Output of a DFT surrogate for real and hypothetical materials:

1. Mn2Pd3 (P4132), pair of Pd_Mn and Mn_Pd antisite defects, charge: 0: ML-r²SCAN defect formation energy E_form of a closely spaced antisite pair 0.46 eV